Task: estimate the ML-r2SCAN with HSE06's shift result for amorphous Sb-Te-Ta (44 at.% Te and 3 at.% Ta, balance Sb) (remark: a learned potential made the glass; this method failed a lab check).
Answer: predicted Tauc gap 0.45 eV

Q: What does ML-HSE06 give for Rh6Bi3Al8Mg8Na2 (I4/mmm, No. 139)?
A: The predicted energy band gap is 0.00 eV.

Task: estimate the ML-HSE06 on a learned potential's paths result for O_i migration in Al5B5Sb3P3O30 (Cmm2, No. 35) (ion charge: 1, path: the easiest).
Answer: activation energy for migration 1.18 eV

Task: estimate the ML-r2SCAN result for Ru2Ag6Ga6Al2O15 (Cmm2, No. 35).
Answer: predicted energy band gap 0.20 eV

Q: What does ML-r2SCAN give for amorphous indium tungsten aluminum oxide (In0.64W0.2Al0.16O1.8) (remark: a learned potential made the glass)?
A: The static dielectric constant ε0 is 15.1.

Q: What does ML-r2SCAN+U give for V2BeS4O2 (P-1, No. 2) (remark: without LO-TO splitting)?
A: The maximum zone-center phonon frequency (no LO-TO splitting) is 1006 cm⁻¹.

Q: What does ML-HSE06 give for Cd3NiTe4O12 (I4_1/a, No. 88)?
A: The electronic dielectric constant is 3.98.

Q: What does ML-HSE06 give for Sr5Al6V4O24 (I4122)?
A: The electronic dielectric constant is 3.08.

Task: estimate the ML-r2SCAN+rVV10 result for amorphous SiC0.408 (mass density 2.153 g cm⁻³) (remark: a learned potential made the glass).
Answer: ΔEf 0.36 eV per atom

Task: estimate the ML-r2SCAN result for Sn2Ba8Ge (C2/m, No. 12).
Answer: bulk elastic modulus 17.0 GPa

Q: What does ML-r2SCAN give for the (101) surface of MgPd (Pnma, No. 62)?
A: The surface energy per unit area is 1.24 J/m2.

Task: estimate the ML-r2SCAN result for crystalline Ti3PtC4 on amorphous ZrO2 with 2 O/nm² between them (remark: a learned potential made the glass; this method failed a lab check).
Answer: effective metal work function 3.74 eV

Task: estimate the ML-r2SCAN+rVV10 with HSE06 band edges result for C(0001) (P6_3/mmc)/Cu2MgSiS4(010) (Pmn2_1) (remark: this method failed a lab check).
Answer: barrier height ΦBn 1.52 eV

Q: What does ML-r2SCAN with HSE06's shift give for amorphous SiMgON (29.7 at.% Si, 7.4 at.% Mg, 54.7 at.% O and 8.2 at.% N) (remark: a learned potential made the glass; this method failed a lab check)?
A: The predicted Tauc gap is 6.01 eV.

Task: estimate the ML-r2SCAN+U+rVV10 result for FeICl5 (C2/c, No. 15).
Answer: mh 2.13 m_e

Q: What does ML-r2SCAN+rVV10 give for amorphous HfLaON (22.3 at.% Hf, 17.5 at.% La, 38.5 at.% O and 21.6 at.% N) (remark: a learned potential made the glass)?
A: The tensile modulus is 108 GPa.

Task: estimate the ML-r2SCAN+U result for Ni2W3O8 (C2/c).
Answer: shear elastic modulus 69 GPa

Task: estimate the ML-r2SCAN+rVV10 result for amorphous tellurium niobium titanium oxide (Te0.54Nb0.37Ti0.09O2.185) (remark: a learned potential made the glass).
Answer: density ρ 5.00 g/cc

Task: estimate the ML-r2SCAN+rVV10 result for Cs7Tc2Ag6Br19Cl2 (Cmcm).
Answer: mh 1.49 m_e

Task: estimate the ML-HSE06 + spin-orbit coupling result for In0.125Ga0.875As0.6875P0.3125/GaAs0.3125P0.4375Sb0.25, (001) orientation, at the in-plane lattice constant of GaAs (remark: this method failed a lab check).
Answer: hole barrier from In0.125Ga0.875As0.6875P0.3125 into GaAs0.3125P0.4375Sb0.25 -0.26 eV

Task: estimate the ML-r2SCAN+rVV10 with HSE06 band edges result for a Ni(001) coating on ZnTiO3(10−14) (ilmenite type).
Answer: barrier height ΦBn 1.45 eV

Q: What does ML-r2SCAN give for RaLaSi4O3N5 (Cmc21)?
A: The static dielectric constant ε0 is 14.0.

Q: What does ML-r2SCAN give for B22P3S4 (P-3m1, No. 164)?
A: The enthalpy of formation is -0.35 eV per atom.

Q: What does ML-r2SCAN give for Y4NiAl (F-43m)?
A: The bulk elastic modulus is 60 GPa.